## (102) Mg₁₄InPb surface (P4/mmm, No. 123)
ML-DFT (r2SCAN) results
specific surface energy: 0.64 J m-2